Surrogate-model predictions for known or invented materials (not calculations):

Calculations on orthorhombic V2C (010)/orthorhombic Ca3GeO (121) with ML-r2SCAN+rVV10 with HSE06 band edges (remark: this method failed a lab check) yield a hole barrier of -0.08 eV.

With ML-r2SCAN+rVV10 with HSE06 band edges, we obtain for cubic Pt (100)/SiO2 (100) (P4_12_12), fit 4 (remark: this method failed a lab check) a hole barrier of 3.35 eV.

Calculations on trigonal NiTe2 (0001)/hexagonal BeO (11-20) with ML-r2SCAN+rVV10 with HSE06 band edges (remark: this method failed a lab check) yield a hole barrier of 3.93 eV.

Calculations on orthorhombic YSi (111)/SiO2 (110) (I-42d) with ML-r2SCAN+rVV10 with HSE06 band edges (remark: this method failed a lab check) yield a hole barrier of 5.26 eV.

With ML-r2SCAN+rVV10 with HSE06 band edges, we obtain for cubic Sc3InN (100)/cubic ZnSe (100) (remark: this method failed a lab check) a hole barrier of 1.70 eV.

With ML-r2SCAN+rVV10 with HSE06 band edges, we obtain for Fm-3m Cu(100) on P-3m1 MgCl2(0001) (remark: this method failed a lab check) a hole barrier of 5.11 eV.

With ML-r2SCAN+rVV10 with HSE06 band edges, we obtain for cubic ScSb (100)/tetragonal HfSiO4 (110) (remark: this method failed a lab check) a hole barrier of 5.46 eV.

With ML-r2SCAN+rVV10 with HSE06 band edges, we obtain for cubic Pt (100)/trigonal Ge2Sb2Te5 (0001) (remark: this method failed a lab check) a hole barrier of 0.15 eV.

Calculations on cubic Ni (111)/rhombohedral MnTiO3 (0001) with ML-r2SCAN+rVV10 with HSE06 band edges (remark: this method failed a lab check) yield a hole barrier of 2.01 eV.

Calculations on I41/amd MoB(001) on Fm-3m NaBr(100) with ML-r2SCAN+rVV10 with HSE06 band edges (remark: this method failed a lab check) yield a hole barrier of 3.34 eV.

Calculations on cubic PdGa (100)/orthorhombic ThSe2 (001) with ML-r2SCAN+rVV10 with HSE06 band edges (remark: this method failed a lab check) yield a hole barrier of 0.74 eV.

With ML-r2SCAN+rVV10 with HSE06 band edges, we obtain for cubic LaMg3 (110)/cubic ZnTe (110) (remark: this method failed a lab check) a hole barrier of 1.18 eV.

With ML-r2SCAN+rVV10 with HSE06 band edges, we obtain for orthorhombic Ni2Si (001)/orthorhombic Sr3P4 (110) (remark: this method failed a lab check) a hole barrier of 0.81 eV.

With ML-r2SCAN+rVV10 with HSE06 band edges, we obtain for hexagonal Re (10-10)/tetragonal KGa3 (110) (remark: this method failed a lab check) a hole barrier of 0.03 eV.

With ML-r2SCAN+rVV10 with HSE06 band edges, we obtain for TiSi2 (111) (Fddd)/rhombohedral MgTiO3 (01-12), fit 3 (remark: this method failed a lab check) a hole barrier of 4.13 eV.

Calculations on hexagonal ScTe (10-11)/hexagonal YInO3 (11-20) with ML-r2SCAN+rVV10 with HSE06 band edges (remark: this method failed a lab check) yield a hole barrier of 3.59 eV.